Machine-learning estimates, not calculations

Q: What does estimated HSE06 give for interstitial vanadium next to C substituting for Al in w-AlN (remark: shallow levels aren't counted)?
A: The transition level above valence band (+2/+1) is 2.75 eV.

Task: estimate the estimated HSE06 result for Ga_Zr-As_Hf in ordered Hf₀.₅Zr₀.₅O₂ (space group Pc, no. 7) (long-range-ordered alloy) (remark: shallow levels aren't counted).
Answer: transition level above valence band (0/-2) 3.59 eV

Q: What does estimated HSE06 give for Li on Sn's site next to interstitial N in rutile SnO2 (space group P42/mnm) (remark: shallow levels aren't counted)?
A: The transition level above valence band (+1/0) is 1.31 eV.

Task: estimate the ML-estimated HSE06 result for B on C's site next to interstitial N in 4H-SiC (space group P63mc) (remark: shallow levels aren't counted).
Answer: transition level above valence band (+2/+1) 0.99 eV

Task: estimate the estimated HSE06 result for V_Ti-C_Ti in rutile TiO₂ (remark: shallow levels aren't counted).
Answer: transition level above valence band (0/-4) 1.04 eV

Task: estimate the ML-predicted HSE06 result for Cd_Al-C_O in corundum (Al₂O₃) (remark: shallow levels aren't counted).
Answer: transition level above valence band (+3/+2) 2.44 eV

Task: estimate the surrogate HSE06 result for Re_Si-Cl_O in Si₂N₂O (space group Cmc2₁, no. 36) (remark: shallow levels aren't counted).
Answer: transition level above valence band (-2/-3) 6.5 eV

Task: estimate the ML-predicted HSE06 result for Sr_Ga-Ge_Ga in wurtzite GaN (space group P6₃mc, no. 186) (remark: shallow levels aren't counted).
Answer: transition level above valence band (+1/0) 0.36 eV